{"formula": "platinum (111) on top of barium zinc fluoride (010)", "xc": "ML-r2SCAN+rVV10", "minimum atom–atom distance between film and substrate [Å]": 2.52}
{"formula": "triclinic RhTiF₆", "sg": "P1̄", "xc": "ML-r2SCAN+U", "predicted direct gap Eg^dir [eV]": 1.19}
{"formula": "MnBr2·2H2O", "sg": "C2/m", "xc": "ML-r2SCAN+U", "bandgap pressure coefficient αP [meV/GPa]": 39}
{"formula": "Mn3CoF13", "sg": "R-3", "xc": "ML-r2SCAN+U", "stiffness coefficient c33 [GPa]": 92}
{"formula": "amorphous Fe60Si20Sc20 oxynitride with 50% N", "xc": "ML-r2SCAN+rVV10", "remark": "a learned potential made the glass", "bond length averaged over all bonds [Å]": 2.059}
{"formula": "AgInSbSe4", "sg": "Imma", "xc": "ML-r2SCAN meta-GGA", "ν": 0.394}
{"formula": "Rb2LiVO4", "sg": "Pbca", "xc": "ML-r2SCAN meta-GGA", "E_coh per atom [eV atom⁻¹]": 4.81}
{"formula": "orthorhombic Sr₂CoRuIn₄", "sg": "Amm2", "xc": "ML-r2SCAN meta-GGA", "degree of spin polarization of the current [%]": 21}
{"formula": "monoclinic Ba₂IrO₄", "sg": "C2/m", "xc": "ML-r2SCAN meta-GGA", "Debye temperature (ΘD) [K]": 315}
{"formula": "tetragonal Ba₂ZnIn₃Al₄", "sg": "P4̄m2", "xc": "ML-r2SCAN meta-GGA", "reflectivity (633 nm) [%]": 58.1}
{"formula": "triclinic C₂₂H₂₈Br₂N₄O₂PdS₂", "sg": "P1̄", "xc": "ML-r2SCAN+rVV10", "energy spacing of the two uppermost valence bands [eV]": 0.069}
{"formula": "trigonal ZrTiNb₄N₆", "sg": "P3̄m1", "xc": "ML-r2SCAN meta-GGA", "K/G": 1.74}
{"formula": "rhombohedral ZnPtO₂", "sg": "R3̄m", "xc": "ML-r2SCAN+U", "absorptive part of the interband relative permittivity at 1.5 eV": 3.55}
{"formula": "tetragonal BaRaUCoO₆", "sg": "I4̄", "xc": "ML-r2SCAN+U shifted to the HSE06 gap", "absorption threshold for vertical transitions at α = 10 μm⁻¹ [eV]": 4.26}
{"formula": "rhombohedral Hf₄C₂Al", "sg": "R3̄m", "xc": "ML-r2SCAN meta-GGA", "predicted band gap including spin-orbit coupling [eV]": 0.00}
{"formula": "ScNi2P2", "sg": "P4/nmm", "xc": "ML-r2SCAN meta-GGA", "real relative permittivity (n² − k²) at 633 nm": 4.1}
{"formula": "Cr3Ni7Rh8", "sg": "P-6c2", "xc": "ML-r2SCAN meta-GGA", "DOS at the Fermi level [per eV per atom]": 1.04}
{"formula": "monoclinic Sr₂CaMgTe₄", "sg": "P2/m", "case": "temp. 300 K", "xc": "ML-r2SCAN+rVV10", "c-axis phonon thermal conductivity kph [W/m·K]": 2.47}
{"formula": "Cu6Tc5Ag", "sg": "Immm", "xc": "ML-r2SCAN meta-GGA", "absorptive part of the interband relative permittivity at 1.25 eV": 49.4}
{"formula": "K2HfS3", "sg": "Pnma", "xc": "ML-r2SCAN meta-GGA", "E_coh per atom [eV atom⁻¹]": 4.52}
{"formula": "tetragonal Sr₂₈V₂₁CoPtAu₇", "sg": "I4", "xc": "ML-r2SCAN meta-GGA", "absorptive part ε2 of the interband dielectric function averaged from 800 to 2500 nm": 26.9}
{"formula": "Sr2La3Tm4Mg6", "sg": "C2/m", "xc": "ML-r2SCAN meta-GGA", "cohesive energy with SOC [eV atom⁻¹]": 2.84}
{"formula": "triclinic Ca₄HfZr₃O₁₂", "sg": "P1̄", "xc": "ML-r2SCAN meta-GGA", "stiffness coefficient c12 [GPa]": 109}
{"formula": "orthorhombic Mg₈Cu₂Zn", "sg": "Immm", "xc": "ML-r2SCAN meta-GGA", "net magnetization [Bohr magnetons per atom]": 0.000}
{"formula": "Ni5Cu2Zn4", "sg": "P-1", "xc": "ML-r2SCAN meta-GGA", "Young modulus [GPa]": 164}
{"formula": "monoclinic La₆ZnTe₃S₂", "sg": "C2/m", "xc": "ML-r2SCAN+rVV10", "stiffness coefficient c44 [GPa]": 52.2}
{"formula": "Ca3Cr2O6", "sg": "I4/mmm", "xc": "ML-r2SCAN+U", "crystal density [g cm⁻³]": 3.94}
{"formula": "tetragonal Ti₄ZnCd₃Ga₂Pd₂", "sg": "P4/mbm", "xc": "ML-r2SCAN meta-GGA", "DOS at the Fermi level [per eV per atom]": 0.420}
{"formula": "triclinic IrSi₃As₂", "sg": "P1", "xc": "ML-r2SCAN meta-GGA", "sub-gap reflectivity R": 0.364}
{"formula": "monoclinic YPSe₄", "sg": "C2/m", "xc": "ML-r2SCAN+rVV10 shifted to the HSE06 gap", "birefringence at 589 nm": 0.32}
{"formula": "Na2MgCl4", "sg": "I4/mmm", "xc": "ML-r2SCAN+rVV10 shifted to the HSE06 gap", "direct contribution to the absorption coefficient at 589 nm [per μm]": 0.0}
{"formula": "AlB2-type yttrium disilicide (101̄0) on top of silver (111)", "xc": "ML-r2SCAN+rVV10", "contact potential difference (CPD) [eV]": 0.07}